DyTlO3 [P63cm] was studied in ML-r2SCAN+rVV10, where its ε_s equals 15.
Within ML-r²SCAN, Li2CeN2 [P-3m1] is found to have an ε_s of 29.
ZnIn2GeP4 [I-4] was studied in ML-r2SCANh, where its ε_s equals 12.
Rb3(NH3)4F3 [I-43d] was studied in ML-r²SCAN, where its ε_s equals 6.0.
In3Ga6Ag9W2S26 [I-4] was studied in ML-r2SCAN and r2SCAN+rVV10, where its ε_s equals 10.
Within ML-r2SCAN+U+rVV10 and HSE06, AlCl3 [R-3] is found to have an ε_s of 5.3.
Ba2ZnWO6 [R-3m] was studied in ML-r²SCAN, where its ε_s equals 29.
Rb4NiS6 [R-3c] was studied in ML-r2SCAN+U, where its ε_s equals 7.